Values estimated by a neural network for known or invented materials (not first-principles results):

Q: What does ML-r²SCAN give for crystalline Pb3ZrZn4 on top of a-HfO2 (remark: a learned potential made the glass)?
A: The work per unit area to separate the interface without relaxation is 0.97 J/m2.

Q: What does ML-r²SCAN give for crystalline Ir3Cu on amorphous HfSiO4 (remark: a learned potential made the glass)?
A: The work per unit area to separate the interface without relaxation is 0.79 J/m2.

Q: What does ML-r²SCAN give for crystalline Ta3Hf on amorphous ZrO2 with 4.5 O/nm² between them (remark: a learned potential made the glass)?
A: The work per unit area to separate the interface without relaxation is 3.38 J/m2.

Q: What does ML-r²SCAN give for Mo3Ir on top of a-Al2O3, interfacial oxygen 4.5 nm⁻² (remark: a learned potential made the glass)?
A: The work per unit area to separate the interface without relaxation is 2.29 J/m2.

Task: estimate the ML-r²SCAN result for NbTa on top of a-HfO2 (remark: a learned potential made the glass).
Answer: work per unit area to separate the interface without relaxation 3.24 J/m2

Task: estimate the ML-r²SCAN result for crystalline CrMo on top of a-HfO2 (remark: a learned potential made the glass).
Answer: work per unit area to separate the interface without relaxation 2.71 J/m2

Task: estimate the ML-r²SCAN result for crystalline VIr on top of a-Al2O3 (remark: a learned potential made the glass).
Answer: work per unit area to separate the interface without relaxation 2.93 J/m2

Q: What does ML-r²SCAN give for crystalline HfAu on top of a-ZrO2 (remark: a learned potential made the glass)?
A: The work per unit area to separate the interface without relaxation is 3.91 J/m2.

Q: What does ML-r²SCAN give for largely disordered NiPb on top of a-Al2O3, interfacial oxygen 4.5 nm⁻² (remark: a learned potential made the glass)?
A: The work per unit area to separate the interface without relaxation is 1.51 J/m2.

Q: What does ML-r²SCAN give for Mo3La on top of a-ZrO2, interfacial oxygen 7 nm⁻² (remark: a learned potential made the glass)?
A: The work per unit area to separate the interface without relaxation is 3.28 J/m2.

Task: estimate the ML-r²SCAN result for Al3Mg on top of a-ZrO2 (remark: a learned potential made the glass).
Answer: work per unit area to separate the interface without relaxation 2.03 J/m2

Q: What does ML-r²SCAN give for AuBi on top of a-Al2O3 (remark: a learned potential made the glass)?
A: The work per unit area to separate the interface without relaxation is 0.26 J/m2.